Properties predicted by machine learning (not calculations)

ML-r²SCAN run on monoclinic Cd₄Zn₂Mg₅ (C2/m) finished: formation energy = -0.04 eV/atom
ML-r2SCAN+rVV10 run on triclinic Th₃Te₂H₃SCl₃ (P1) finished: formation energy = -1.74 eV/atom
ML-r2SCAN+rVV10 run on tetragonal Re₂Nb₃Ta₂Ba₂ (I4/mmm) finished: formation energy = 0.08 eV/atom
ML-r²SCAN run on tetragonal Zn₅MgSc₄ (P4/mmm) finished: formation energy = -0.35 eV/atom